# Predictions of a model fitted to DFT for real and hypothetical materials

Crystal	Symmetry	Functional	ε″ (interband, 5 eV)
Fe9Ge2As	P63/mmc	ML-r²SCAN	7.79
Zr2FeB2	#11	ML-r²SCAN	9.6
Sr8In6GaIr	#12	ML-r²SCAN	4.07
ScPd4Ga3	#166	ML-r²SCAN	8.32